Surrogate-model predictions

SiC, -2 state of the As_Si–V_Si complex, 3C; estimated r2SCAN; diffusion barrier: 3.3 eV
SiO2, mobile interstitial Sb in charge state 0, α-quartz; surrogate r2SCAN; rate-limiting migration barrier: 0.64 eV
ZnTe [F-43m], migration of interstitial carbon, zinc-blende, charge +2; surrogate HSE06; kinetic barrier to long-range diffusion: 0.86 eV
MgO [Fm-3m], diffusing Ge interstitials, q = -2, rock-salt; estimated r2SCAN; migration energy: 1.11 eV
BAs, I in interstitial configuration carrying total charge +3, zinc-blende; ML-predicted r2SCAN; migration barrier: 2.45 eV